Estimates, from a fitted model

For each compound: ML-estimated bandgap [eV]; ML-estimated linear thermal expansion coefficient [10⁻⁶/K]; ML-estimated hardness H [gigapascals]; ML-estimated thermal conductivity [W/(m K)]; ML-estimated formation enthalpy [eV per atom]
NaSrB5O9: 4.88 16.5 6.2 2.43 -2.77
Yb4Se3O4: 1.60 13.9 4.26 2.64 -2.78
CuSbHgS2.65Se0.35: 1.26 11.2 1.35 0.496 -0.29
La2Sn0.2Ge0.8Se5: 1.49 11.9 2.94 0.85 -1.59
KSbTe2: 0.50 25.5 0.74 0.80 -0.56
CsSmZnS3: 3.23 19.3 2.25 1.06 -1.78
Cd0.07Hg0.93O: 2.15 15.2 1.82 1.77 -0.53
Na0.9Rb0.1Nb2PS10: 1.77 19.7 2.26 1.42 -0.77
YbYSe3: 1.50 11.8 2.49 1.27 -2.05
K2Ho2Ge3O10: 4.93 9.7 6.1 2.62 -2.65
CrGeTe2.8Se0.2: 0.40 12.3 2.11 1.43 -0.30
Sc0.25V2Cr0.75BiO8: 1.86 7.4 5.6 1.62 -2.21
Ga0.25Fe0.75Cl3: 2.46 21.4 1.52 1.57 -1.14
P-1 TaC2S2N3: 2.76 18.8 2.27 3.30 -0.08
Co0.32Mn0.68Fe2O4: 1.51 9.1 8.0 6.2 -1.76
CsCoCl4: 2.73 29.9 0.97 0.83 -1.43